{"formula": "C4 Ru1 Sc3", "sg": "Immm", "case": "neutral Sc vacancy, Sc-rich limit", "xc": "ML-r2SCAN meta-GGA", "defect formation energy [eV]": 4.19}
{"formula": "C9H11Cl3N2O5", "sg": "P-1", "case": "neutral H vacancy, H-rich limit", "xc": "ML-r2SCAN meta-GGA", "defect formation energy [eV]": 1.96}